# Learned estimates of DFT results for real and hypothetical materials

* gold(001) coating on dititanium nitride (101): ML-r2SCAN+rVV10 (remark: this method failed a lab check) work of separation 3.22 J/m²
* niobium(110) coating on Ta-terminated tantalum diboride (0001): ML-r2SCAN+rVV10 (remark: this method failed a lab check) work of separation 5.20 J/m²
* ruthenium(0001) coating on Pb-terminated lead titanate (100): ML-r2SCAN+rVV10 (remark: this method failed a lab check) work of separation 1.15 J/m²
* CuAu(101) coating on lanthanum scandate (100): ML-r2SCAN+rVV10 (remark: this method failed a lab check) work of separation 1.10 J/m²
* Re(0001) on B-ended ScB2(11−21) (aluminium diboride structure): ML-r2SCAN+rVV10 (remark: this method failed a lab check) work of separation 5.08 J/m²
* rhenium(0001) coating on lanthanum gallate (120): ML-r2SCAN+rVV10 (remark: this method failed a lab check) work of separation 1.68 J/m²
* silver(111) coating on magnesium fluoride (100): ML-r2SCAN+rVV10 (remark: this method failed a lab check) work of separation 0.32 J/m²
* lead(111) coating on strontium fluoride (111): ML-r2SCAN+rVV10 (remark: this method failed a lab check) work of separation 0.29 J/m²
* Mg(0001) on ZnF2(100) (rutile structure): ML-r2SCAN+rVV10 (remark: this method failed a lab check) work of separation 1.50 J/m²
* CoAl(110) on Ta-ended TaN(0001) (tungsten carbide structure): ML-r2SCAN+rVV10 (remark: this method failed a lab check) work of separation 5.21 J/m²
* calcium(001) coating on yttrium oxyfluoride (0001): ML-r2SCAN+rVV10 (remark: this method failed a lab check) work of separation 0.42 J/m²
* rhodium(111) coating on Mo-terminated strontium molybdate(IV) (001): ML-r2SCAN+rVV10 (remark: this method failed a lab check) work of separation 2.69 J/m²
* sodium(110) coating on Al-terminated Nb2AlC(0001): ML-r2SCAN+rVV10 (remark: this method failed a lab check) work of separation 1.17 J/m²
* Cd(0001) on N-ended Ti3AlN(111) (antiperovskite structure): ML-r2SCAN+rVV10 (remark: this method failed a lab check) work of separation 1.44 J/m²
* platinum(111) coating on sodium chloride (001): ML-r2SCAN+rVV10 (remark: this method failed a lab check) work of separation 0.52 J/m²
* gold(001) coating on C-terminated Ti3AlC(001): ML-r2SCAN+rVV10 (remark: this method failed a lab check) work of separation 3.04 J/m²
* chromium(110) coating on lithium fluoride (110): ML-r2SCAN+rVV10 (remark: this method failed a lab check) work of separation 0.75 J/m²
* platinum(001) coating on lanthanum gallate (010): ML-r2SCAN+rVV10 (remark: this method failed a lab check) work of separation 2.11 J/m²
* Al(111) on Sr-ended SrHfO3(101) (orthorhombic perovskite structure): ML-r2SCAN+rVV10 (remark: this method failed a lab check) work of separation 1.09 J/m²
* Ru(0001) on Ti-ended Ti5Si3(0001) (Mn5Si3 structure): ML-r2SCAN+rVV10 (remark: this method failed a lab check) work of separation 4.52 J/m²
* aluminum(001) coating on zinc metatitanate (0001): ML-r2SCAN+rVV10 (remark: this method failed a lab check) work of separation 1.22 J/m²
* zinc(0001) coating on PdCoO2(01−11): ML-r2SCAN+rVV10 (remark: this method failed a lab check) work of separation 1.76 J/m²
* Fe(110) on PbF2(110) (fluorite structure): ML-r2SCAN+rVV10 (remark: this method failed a lab check) work of separation 0.93 J/m²
* CuAu(101) coating on magnesium fluoride (110): ML-r2SCAN+rVV10 (remark: this method failed a lab check) work of separation 0.53 J/m²
* nickel(001) coating on zinc oxide (10−10): ML-r2SCAN+rVV10 (remark: this method failed a lab check) work of separation 2.15 J/m²
* Ru(0001) on TaN-ended Ta2N(11−21) (ε-Fe2N structure): ML-r2SCAN+rVV10 (remark: this method failed a lab check) work of separation 4.96 J/m²
* zinc(0001) coating on W-terminated ditungsten boride (001): ML-r2SCAN+rVV10 (remark: this method failed a lab check) work of separation 3.31 J/m²
* Pd(001) on HfC(110) (rock salt structure): ML-r2SCAN+rVV10 (remark: this method failed a lab check) work of separation 4.62 J/m²
* strontium(111) coating on tantalum disilicide (10−11): ML-r2SCAN+rVV10 (remark: this method failed a lab check) work of separation 2.01 J/m²
* titanium nitride (001) coating on lanthanum aluminate (10−14): ML-r2SCAN+rVV10 (remark: this method failed a lab check) work of separation 1.11 J/m²
* rhodium(111) coating on tantalum carbide (001): ML-r2SCAN+rVV10 (remark: this method failed a lab check) work of separation 3.87 J/m²
* Ni(111) on MoSi2(110) (molybdenum disilicide structure): ML-r2SCAN+rVV10 (remark: this method failed a lab check) work of separation 4.52 J/m²